Within ML-r²SCAN+U, monoclinic FeO3Sb [C2/c] (evaluated at temperature T = 300 K) is found to have an isotopically pure lattice thermal conductivity of 2.88 W/m·K. Within ML-r²SCAN+rVV10, Ni2CdSnS4 [I-42m] (temperature: 300) is found to have an isotope-pure κph at T = 300 K, averaged over directions (BTE, r2SCAN) of 4.0 W/m·K. Within ML-r²SCAN+rVV10, triclinic Ag4Cu9In3Se8Sn8 [P-1] (temperature: 300) is found to have an isotope-pure κph at T = 300 K, averaged over directions (BTE, r2SCAN) of 0.52 W/m·K. monoclinic Cs3F6Sc [P2_1/c] (evaluated at temperature T = 300 K) was studied in ML-r²SCAN, where its isotopically pure lattice thermal conductivity equals 0.53 W/m·K. monoclinic BaNiO8Se2 [C2/m] (evaluated at temperature T = 300 K) was studied in ML-r²SCAN+U, where its isotopically pure lattice thermal conductivity equals 1.45 W/m·K. Within ML-r²SCAN, trigonal AgF6LiTc [P-31c] (evaluated at temperature T = 300 K) is found to have an isotopically pure lattice thermal conductivity of 1.17 W/m·K. Within ML-r²SCAN, Ag2MgGeO4 [I-4] is found to have an isotope-pure κph at T = 300 K, averaged over directions (BTE, r2SCAN) of 0.74 W/m·K. Cs3K7BaSb4 [P-1] (at 300 K) was studied in ML-r²SCAN, where its isotopically pure lattice thermal conductivity equals 0.34 W/m·K.